| crystal | space group | case | functional | remark | result |
|---|---|---|---|---|---|
| BaCo₂In₂Rh₂Zn | No. 6 | - | ML-r2SCAN | - | free-carrier plasma frequency 2.7 eV |
| CdS/InAsP (75% P) heterojunction grown on In₀.₃₇₅Al₀.₆₂₅As(001) | - | - | ML-HSE06 + SOC | this method failed a lab check | valence band offset ΔEv (positive if lower in InAs₀.₂₅P₀.₇₅) -1.1 eV |
| ClH₃Si | No. 14 | - | ML-r2SCAN+rVV10 | - | electron effective mass m* 0.9 m0 |
| a-Hf₃₀P₈Si₄₇Te₁₅ | - | - | ML-r2SCAN with HSE06's shift | a learned potential made the glass; this method failed a lab check | predicted E_Tauc 1.9 eV |
| AlCl₈Li₅ | No. 65 | - | ML-r2SCAN | - | compression modulus 29 GPa |
| monolayer α-In₂Se₃ (tetrahedral In down) in contact with Co(101̄0) | - | - | ML-r2SCAN+rVV10 | - | Wad (unrelaxed) 3.0 J/m^2 |
| CInMn₂ | No. 166 | - | ML-PBEsol | - | predicted bandgap 0.0 eV |
| a-Si₀.₆₇Mg₀.₃₃O₀.₆₈₄N₀.₆₅₇ | - | - | ML-r2SCAN+rVV10 | a learned potential made the glass | material density 2.9 g/cm^3 |
| CsIn2MoF8 | P-1 | (110) surface, from the bulk band edges | ML-HSE06 | - | ionization energy 5.2 eV |
| BiNSr₃ | No. 156 | - | ML-HSE06, on the structure from r2SCANh | - | high-frequency dielectric constant (HSE06) 9 |
| Re(0001)/CaTiO₃(100) stack | - | - | ML-r2SCAN+rVV10 with HSE06 band edges | - | electron Schottky barrier 0.2 eV |
| BeGeLa₂O₆ | No. 5 | - | ML-HSE06 | - | predicted bandgap 5.6 eV |
| a-Si₀.₅₅Ca₀.₄₅O₁.₀₃₃N₀.₃₄₄ | - | - | ML-r2SCAN+rVV10 | a learned potential made the glass | material density 2.9 g/cm^3 |
| fcc Pd | - | dilute limit of V doping | ML-r2SCAN | - | ΔH_sol (elemental solute reference) -1.5 eV |
| NaNbO₆Te | No. 46 | - | ML-HSE06 | - | predicted bandgap 4.2 eV |
| orthorhombic KO(110)/rhombohedral Ba₂BiSbO₆(101̄1) interface | - | - | ML-r2SCAN+rVV10 | this method failed a lab check | ideal work of separation 0.9 J/m^2 |